Ca2GeS4Sr (Pm, #6), (100) face
functional: ML-RPBE
E_ads(O) from RPBE: 0.8 eV

ZnTiO3 (0001) (ilmenite type) covered by Pb (001)
functional: ML-r2SCAN+rVV10 with HSE06 band edges
electron barrier height: 1.9 eV

Fm-3m NaBr (100) with a Pm-3n V3Sn (100) overlayer
functional: ML-r2SCAN+rVV10 with HSE06 band edges
remark: this method failed a lab check
electron barrier height: 1.2 eV

IrNNb3 (Cmcm, #63), (170) face
functional: ML-DFT-PBEsol
workfunction: 4.2 eV